Machine-learning estimates, not calculations

| Formula | Space group | Case | Functional | Remark | Result |
|---|---|---|---|---|---|
| polar orthorhombic HfO2 | - | single Cd atom replacing Hf in the first coordination shell of the Na interstitial | ML-predicted HSE06 | shallow levels aren't counted | transition level above valence band (+2/+1) 0.35 eV |
| α-Al2O3 | R-3c | B on Al's site next to F on O's site | ML-HSE06 | - | binding energy of the pair in charge state +1 0.66 eV |